Calculated results with some random noise added

When vacancy-mediated boron diffusion on the carbon sublattice in diamond-cubic carbon (q=-1, unpaired electrons: 2) is calculated with approximate r2SCAN meta-GGA, the migration barrier (in all three dimensions) is 4.29 eV.
We ran approximate r2SCAN meta-GGA on Al migration by the interstitial mechanism in HfO2 (space group Pca21) (polar orthorhombic, charge +1) and found that its migration barrier (along [0 0 1]) is 2.11 eV.
When vacancy-mediated platinum diffusion on the silver sublattice in Ag (metallic silver) is calculated with approximate r2SCAN meta-GGA, the migration barrier (in all three dimensions) is 1.13 eV.
We ran approximate r2SCAN meta-GGA on diffusion of interstitial tin in ZnTe (zinc telluride) (q=0) and found that its migration barrier (in all three dimensions) is 0.44 eV.
When F migration by the interstitial mechanism in SiC (space group P63mc) (4H, charge -1) is calculated with approximate r2SCAN meta-GGA, the migration barrier (within the (0 0 1) plane) is 1.87 eV.
We ran approximate r2SCAN meta-GGA on diffusion of interstitial gold in GaN (gallium mononitride) (q=+1) and found that its migration barrier (within the (0 0 1) plane) is 0.83 eV.
We ran approximate HSE06 hybrid DFT on vacancy-mediated oxygen diffusion on the selenium sublattice in bulk 2H-tungsten(IV) selenide (q=0) and found that its migration barrier (within the (0 0 1) plane) is 3.8 eV.
When P migration by the interstitial mechanism in La2O3 (space group P-3m1) (hexagonal, charge -1) is calculated with approximate r2SCAN meta-GGA, the migration barrier (within the (0 0 1) plane) is 1.29 eV.
We ran approximate HSE06 hybrid DFT on diffusion of interstitial copper in monoclinic zirconium(IV) oxide (q=+2, unpaired electrons: 1) and found that its migration barrier (in all three dimensions) is 2.94 eV.
When diffusion of interstitial iron in α-quartz germanium(IV) oxide (q=+2, unpaired electrons: 4) is calculated with approximate r2SCAN meta-GGA, the migration barrier (along [0 0 1]) is 0 eV.
When diffusion of interstitial gold in InP (indium monophosphide) (q=+1) is calculated with approximate r2SCAN meta-GGA, the migration barrier (in all three dimensions) is 0.75 eV.
When diffusion of interstitial antimony in orthorhombic disilicon dinitride oxide (q=-1) is calculated with approximate r2SCAN meta-GGA, the migration barrier (along [0 0 1]) is 0.37 eV.
When diffusion of interstitial cobalt in CdTe (cadmium(II) telluride) (q=+1, unpaired electrons: 2) is calculated with approximate r2SCAN meta-GGA (remark: The search reached its limit of time before it had tried every likely hop, so a lower path is likelier than usual), the migration barrier (in all three dimensions) is 0.07 eV.
When diffusion of interstitial zinc in cuprite red copper oxide (q=0) is calculated with approximate HSE06 hybrid DFT, the migration barrier (in all three dimensions) is 0.86 eV.
We ran approximate HSE06 hybrid DFT on diffusion of interstitial zirconium in zinc-blende boron monoarsenide (q=0) and found that its migration barrier (in all three dimensions) is 2.4 eV.
We ran approximate r2SCAN meta-GGA on diffusion of interstitial helium in zinc-blende ZnS (q=0) and found that its migration barrier (in all three dimensions) is 0.75 eV.
When diffusion of interstitial carbon in ZnSe (zinc monoselenide) (q=0, unpaired electrons: 2) is calculated with approximate HSE06 hybrid DFT (remark: If the spin changes on the way, to 0 unpaired electrons, the barrier in r2SCAN could be as low as 0.99 eV; If the spin changes on the way, to 0 unpaired electrons, the barrier in HSE06 could be as low as 0.88 eV; In r2SCAN, in the smaller cell, this record's own spin lies at only 0.86 eV at the highest saddle of the path with 0 unpaired electrons), the migration barrier (in all three dimensions) is 1.25 eV.
We ran approximate r2SCAN meta-GGA on diffusion of interstitial iron in rhombohedral lanthanum aluminium oxide (q=0) (remark: At the highest saddle the closed shell isn't the lowest electronic state; If the spin changes on the way, to 2 unpaired electrons, the barrier in r2SCAN could be as low as 1.96 eV; If the spin changes on the way, to 2 unpaired electrons, the barrier in HSE06 could be as low as 1.80 eV) and found that its migration barrier (in all three dimensions) is 2.34 eV.
When vacancy-mediated germanium diffusion on the aluminum sublattice in Al (aluminium) is calculated with approximate r2SCAN meta-GGA, the migration barrier (in all three dimensions) is 0.91 eV.
When vacancy-mediated fluorine diffusion on the oxygen sublattice in bixbyite diindium trioxide (q=+3) is calculated with approximate r2SCAN meta-GGA (remark: The guest and the vacancy have formal charges of one sign, so they may repel, and be kept together only by the definition), the migration barrier (in all three dimensions) is 1.16 eV.
We ran approximate r2SCAN meta-GGA on vacancy-mediated ruthenium diffusion on the zirconium sublattice in rock-salt zirconium(III) nitride (remark: The lowest form has the vacancy as far from the guest as the definition allows, so they may repel, and be kept together only by the definition) and found that its migration barrier (in all three dimensions) is 2.89 eV.
When diffusion of interstitial tantalum in hexagonal boron nitride (q=+2, unpaired electrons: 3) is calculated with approximate HSE06 hybrid DFT, the migration barrier (within the (0 0 1) plane) is 1.75 eV.
We ran approximate r2SCAN meta-GGA on Co migration by the interstitial mechanism in MgO (space group Fm-3m) (rock-salt, charge +1, unpaired electrons: 2) and found that its migration barrier (in all three dimensions) is 0.18 eV.
When S migration by the vacancy mechanism in ZrSiO4 (space group I41/amd) (zircon-type, on O's site, paired with a vacancy of O, charge 0) is calculated with approximate HSE06 hybrid DFT (remark: At the highest saddle the closed shell isn't the lowest electronic state), the migration barrier (in all three dimensions) is 4.1 eV.